However they are worded, all statements below give machine-learned estimates of the named method's results, not calculations or measurements. Some random noise has been added.

The surrogate r2SCAN functional places the relaxed work of separation (impurity left on the energetically preferred surface) for the Ru(0001)/rock salt-type NbC(001) interface with Cl at a dose of 1.1e15 cm^-2 (remark: not checked against measurements) at 0.7 J/m².
For HfC(001) (rock salt structure) coated with Ti(0001), with a sheet density of 9.3e14 S atoms per cm² at the boundary (remark: this method has passed no lab check, and failed one on pairs that react), the relaxed separation energy per unit area at the surrogate r2SCAN+rVV10 level of theory is about 1.17 J/m2.
For substitutional P at the buried interface of amorphous Si0.6Ca0.4O1.16N0.29-covered SiGe(001) (remark: an idealized interface; a learned potential made the glass), surrogate r2SCAN gives the best-site segregation energy as -0.2 eV.
The pairing energy (isolated neutral defects minus neutral pair, positive if bound) for one Sb atom in place of a host O atom in the first coordination shell of Ba on the La sublattice in La2O3, according to surrogate HSE06, is 0.2 eV.
Surrogate HSE06 predicts the complex binding energy (sum of the two neutral formation energies minus that of the neutral pair) for the Zn-on-Si substitution adjacent to N substituting for Si in SiGe, ordered as zinc blende (the real alloy is random) to be 1.5 eV.
For the neutral-pair binding energy of the Hf_Ge substitutional defect and Nb on the Si sublattice side by side in SiGe, surrogate HSE06 yields 2.5 eV.
For the Al interstitial added to the vacancy-centred Bi3V cluster in germanium (remark: all defects neutral), we find the surrogate HSE06 stepwise interstitial binding energy to be 2.4 eV.
In the surrogate HSE06 description of one H atom in place of a host N atom and one O atom in place of a host N atom side by side in β-Si3N4 (remark: all defects neutral), the binding energy is about 2.8 eV.
With surrogate r2SCAN, the segregation energy per dopant atom for the Pd/Si(111) heterointerface hosting one Bi atom in place of a host Si atom (remark: an idealized interface) is about -1.7 eV.
The surrogate r2SCAN prediction for the dopant segregation energy (best interface site relative to the semiconductor interior, negative if the interface is preferred) of Te on a host lattice site sitting between the Mo3P film and the Si(111) surface (remark: an idealized interface) is about -1.58 eV.
For the pair binding energy of a complex of substitutional Sb on the Si site and an extra Au atom between lattice sites at nearest-neighbour separation in Si (remark: all defects neutral), surrogate HSE06 yields about 0.8 eV.
Surrogate HSE06 | the nearest-neighbour configuration of the F-on-Sb substitution and a single Ag atom replacing Ga in zinc-blende GaSb (remark: all defects neutral) | defect-defect binding energy | about 1.4 eV
